A fitted model's guesses for known or invented materials (not calculations).

ML-r²SCAN with HSE06 band edges gives interstitial Se in Sr2SiSe4 in I4/mmm (in the growth that favours it most) (remark: further charges may be stable) an E_form at the VBM (q = +1) of 0.66 eV.

ML-r²SCAN with HSE06 band edges predicts that F_Se in Ag₂CdSiSe₂S₂ in C2 (growth conditions most conducive to defect formation) (remark: further charges may be stable) has an E_form at the VBM (q = +1) of 0.31 eV.